Task: estimate the ML-r2SCAN meta-GGA result for the (011) surface of KNpTa2V2O13 in P2/c.
Answer: ionization potential 6.40 eV

Task: estimate the ML-r2SCAN+rVV10 result for the (0001) facet of SbGeTe₃ in R-3, No. 148.
Answer: ionization potential 4.97 eV

Q: What does ML-r2SCAN meta-GGA give for the (001) facet of HfSe₂O in P2₁/m, No. 11?
A: The ionization potential is 5.74 eV.

Task: estimate the ML-r2SCAN+rVV10 result for the (0001) facet of YInTeO₆ in P312, No. 149.
Answer: ionization potential 6.41 eV

Task: estimate the ML-r2SCAN meta-GGA result for the (100) facet of K₅SbO₅ in C2, No. 5.
Answer: ionization potential 2.43 eV

Q: What does ML-r2SCAN+rVV10 give for the (111) surface of RbI in Fm-3m?
A: The ionization potential is 5.61 eV.

Task: estimate the ML-r2SCAN+rVV10 result for the (201) facet of Li₂Ag₈Pb₅Zn₅S₂₀ in C2, No. 5.
Answer: ionization potential 5.47 eV

Task: estimate the ML-r2SCAN+rVV10 result for the (203) surface of CaLaAgTe3 in P21/m.
Answer: ionization potential 4.83 eV

Q: What does ML-r2SCAN meta-GGA give for the (102) facet of RbLaTc₂W₂O₁₅ in P2₁, No. 4?
A: The ionization potential is 7.58 eV.

Task: estimate the ML-r2SCAN meta-GGA result for the (010) facet of In₃TaO₇ in Cmcm, No. 63.
Answer: ionization potential 6.85 eV

Task: estimate the ML-r2SCAN+rVV10 result for the (010) facet of Lu₂MgTiO₆ in P2₁/c, No. 14.
Answer: ionization potential 6.53 eV

Task: estimate the ML-r2SCAN+rVV10 result for the (103) facet of Li₂SrSnSe₄ in P-4, No. 81.
Answer: ionization potential 5.63 eV

Q: What does ML-r2SCAN+rVV10 give for the (221) surface of Cu2Mn2WTe6 in P-421m?
A: The ionization potential is 4.98 eV.

Task: estimate the ML-r2SCAN+rVV10 result for the (010) facet of C₅H₆ClCrNO₃ in Cc, No. 9.
Answer: ionization potential 6.19 eV

Q: What does ML-r2SCAN meta-GGA give for the (211) facet of Zn₈Cl₂O₁₅ in P-43m, No. 215?
A: The ionization potential is 6.38 eV.

Q: What does ML-r2SCAN meta-GGA give for the (011) surface of RaGa2SiS6 in P-1?
A: The ionization potential is 5.83 eV.

Task: estimate the ML-r2SCAN+rVV10 result for the (110) facet of SrHgGeTe₄ in Ama2, No. 40.
Answer: ionization potential 5.51 eV

Task: estimate the ML-r2SCAN+rVV10 result for the (110) facet of Mn₂HfSe₄ in Cmmm, No. 65.
Answer: ionization potential 4.93 eV

Q: What does ML-r2SCAN+rVV10 give for the (31-1) facet of FeB₂H₃O₆ in C2/m, No. 12?
A: The ionization potential is 6.86 eV.

Q: What does ML-r2SCAN+rVV10 give for the (001) surface of Ba9Ca3Mg4O16 in P4/mmm?
A: The ionization potential is 3.00 eV.

Task: estimate the ML-r2SCAN+D4 result for the (11-1) facet of AgSnF₅ in C2/c, No. 15.
Answer: ionization potential 7.45 eV

Task: estimate the ML-r2SCAN meta-GGA result for the (101) facet of SrZnO₂ in Pnma, No. 62.
Answer: ionization potential 4.26 eV

Task: estimate the ML-r2SCAN meta-GGA result for the (100) facet of Ba₂AcPuO₆ in P2₁/c, No. 14.
Answer: ionization potential 3.49 eV

Q: What does ML-r2SCAN+rVV10 give for the (100) surface of BaLa2Te4 in Pnma?
A: The ionization potential is 4.65 eV.